- trigonal Cs2RhAgH6 (P-3m1, no. 164): ML-DFT-r2SCAN vibrational free energy (200 K) 100 meV/atom
- tetragonal Ca4GeSe5 (I4, no. 79): ML-r2SCAN+rVV10 vibrational free energy (200 K) 0 meV/atom
- orthorhombic La3YSeS5 (Cmcm, no. 63): ML-r2SCAN+rVV10 vibrational free energy (200 K) 7 meV/atom
- rocksalt potassium hydride: ML-r2SCAN+rVV10 vibrational free energy (200 K) 48 meV/atom